Compound, Functional, Unrelaxed separation energy per unit area [J/m2]
monolayer GaSe/TiSe₂ interface, ML-r²SCAN+rVV10, 0.25